Surrogate-model predictions

{"compound": "Zn(0001) on W2C(111) (ζ-Fe2N structure)", "method": "ML-predicted r2SCAN+rVV10", "remark": "this method has passed no lab check, and failed one on pairs that react", "work of separation [J/m²]": 2.56}
{"compound": "P63mc InN(10-10) on Pnnm InS(101)", "method": "ML-predicted r2SCAN+rVV10", "work of separation [J/m²]": 1.35}
{"compound": "SrAu₂O₄(110) [I4₁/a] with a Bi₂O₂Te(101) [I4/mmm] overlayer", "method": "ML-predicted r2SCAN+rVV10", "work of separation [J/m²]": 1.68}
{"compound": "NiB(010) [Cmcm] with an Y₂C₃(100) [I-43d] overlayer", "method": "ML-predicted r2SCAN+rVV10", "work of separation [J/m²]": 1.98}
{"compound": "Ni₂Ge(100) [Pnma] with a TbHg(110) [Pm-3m] overlayer", "method": "ML-predicted r2SCAN+rVV10", "work of separation [J/m²]": 2.74}
{"compound": "RbLaO₂(0001) [R-3m] with a TmIn₃(110) [Pm-3m] overlayer", "method": "ML-predicted r2SCAN+rVV10", "remark": "this method failed a lab check: work of separation", "work of separation [J/m²]": 0.4}
{"compound": "Cu₃Ge(001) [Pmmn] with a Nb₆C₅(110) [C2/m] overlayer", "method": "ML-predicted r2SCAN+rVV10", "work of separation [J/m²]": 2.87}
{"compound": "BaZrO₃(100) [Pm-3m] with a Ba₂BiSbO₆(01-12) [R-3] overlayer", "method": "ML-predicted r2SCAN+rVV10", "work of separation [J/m²]": 1.64}
{"compound": "MgSb₂O₆(100) [P4₂/mnm] with a MoGe₂(001) [Pnma] overlayer", "method": "ML-predicted r2SCAN+rVV10", "remark": "this method failed a lab check: work of separation", "work of separation [J/m²]": 2.22}
{"compound": "PtAl(100) [P2₁3] with a TiB₂(0001) [P6/mmm] overlayer", "method": "ML-predicted r2SCAN+rVV10", "work of separation [J/m²]": 4.31}
{"compound": "CuAl₂(110) [I4/mcm] with a ThTe(111) [Pm-3m] overlayer", "method": "ML-predicted r2SCAN+rVV10", "work of separation [J/m²]": 2.18}
{"compound": "LaRu₂(100) [Fd-3m] with a NdHg(100) [Pm-3m] overlayer", "method": "ML-predicted r2SCAN+rVV10", "work of separation [J/m²]": 3.51}
{"compound": "P4/nmm TaMoN(001) on 6H SiC(10-10)", "method": "ML-predicted r2SCAN+rVV10", "remark": "this method failed a lab check: work of separation", "work of separation [J/m²]": 2.07}
{"compound": "Pm-3m Ba3SnO(100) on F-43m AlP(100)", "method": "ML-predicted r2SCAN+rVV10", "remark": "this method failed a lab check: work of separation", "work of separation [J/m²]": 2.13}
{"compound": "BaSb₂O₆(10-11) [P-31m] with a Ta(110) [Im-3m] overlayer", "method": "ML-predicted r2SCAN+rVV10", "remark": "this method failed a lab check: work of separation", "work of separation [J/m²]": 3.67}
{"compound": "LiO(10-12) [P6₃/mmc] with a CaO₂H₂(0001) [P-3m1] overlayer", "method": "ML-predicted r2SCAN+rVV10", "work of separation [J/m²]": 0.85}
{"compound": "La(111)/ilmenite-type MgTiO₃(10−14)", "method": "ML-predicted r2SCAN+rVV10", "remark": "this method failed a lab check: a work of adhesion's change between two substrates", "work of separation [J/m²]": 1.5}
{"compound": "Pt₂Si(100) [I4/mmm] with a Nb₃Se₄(10-10) [P6₃/m] overlayer", "method": "ML-predicted r2SCAN+rVV10", "work of separation [J/m²]": 1.61}
{"compound": "Ag(111) [Fm-3m] with a Pb(111) [Fm-3m] overlayer", "method": "ML-predicted r2SCAN+rVV10", "work of separation [J/m²]": 1.56}
{"compound": "NiB(110) [Cmcm] with a LaGa₂(10-11) [P6/mmm] overlayer", "method": "ML-predicted r2SCAN+rVV10", "work of separation [J/m²]": 2.9}
{"compound": "Be(0001)/rock salt-type ScN(001)", "method": "ML-predicted r2SCAN+rVV10", "remark": "this method failed its lab check", "work of separation [J/m²]": 1.35}
{"compound": "RbN₃(112) [I4/mcm] with a Ti₅Se₄(110) [I4/m] overlayer", "method": "ML-predicted r2SCAN+rVV10", "remark": "this method failed a lab check: work of separation", "work of separation [J/m²]": 0.53}
{"compound": "RbYS₂(0001) [R-3m] with a Li₂S(111) [Fm-3m] overlayer", "method": "ML-predicted r2SCAN+rVV10", "work of separation [J/m²]": 0.25}
{"compound": "NdSe(100) [Fm-3m] with a Cu₃Al(021) [Pmmn] overlayer", "method": "ML-predicted r2SCAN+rVV10", "work of separation [J/m²]": 1.79}
{"compound": "R-3 Ba2BiSbO6(10-14) on Fm-3m CaO(100)", "method": "ML-predicted r2SCAN+rVV10", "work of separation [J/m²]": 0.84}
{"compound": "LaPt₂(111) [Fd-3m] with a ScAl₃(111) [Pm-3m] overlayer", "method": "ML-predicted r2SCAN+rVV10", "work of separation [J/m²]": 3.04}
{"compound": "RbHoS₂(11-20) [R-3m] with a Ti₄O₅(100) [I4/m] overlayer", "method": "ML-predicted r2SCAN+rVV10", "remark": "this method failed a lab check: work of separation", "work of separation [J/m²]": 1.34}
{"compound": "GeO₂(10-10) [P3₁21] with a Be(0001) [P6₃/mmc] overlayer", "method": "ML-predicted r2SCAN+rVV10", "remark": "this method failed a lab check: work of separation", "work of separation [J/m²]": 2.63}
{"compound": "Im-3m W(100) on R-3m BaGeF6(10-10)", "method": "ML-predicted r2SCAN+rVV10", "remark": "this method failed a lab check: work of separation", "work of separation [J/m²]": 1.03}
{"compound": "LaSn₃(100) [Pm-3m] with a HfN(100) [Fm-3m] overlayer", "method": "ML-predicted r2SCAN+rVV10", "work of separation [J/m²]": 1.66}
{"compound": "SnNb₂O₆(100) [C2/c] with a NbAu₂(10-10) [P6/mmm] overlayer", "method": "ML-predicted r2SCAN+rVV10", "remark": "this method failed a lab check: work of separation", "work of separation [J/m²]": 2.65}
{"compound": "C2/c LaNbO4(22-1) on P-1 Bi4O7(010)", "method": "ML-predicted r2SCAN+rVV10", "work of separation [J/m²]": 0.95}